Estimates, from a fitted model

ML-estimated lattice part of the thermal conductivity [W/(m K)]:
Cu0.01Bi2S2.88Hf0.12 | 0.64
SiAsSe3 | 1.70
NaNiP | 4.42
EuZn5As2Sb2 | 1.46
Ti5InSb2 | 4.24
Yb0.94Ru3.84Rh0.16Sb12.07 | 1.48
Tb6Mg(SnSe7)2 | 0.87
KBeSb | 5.4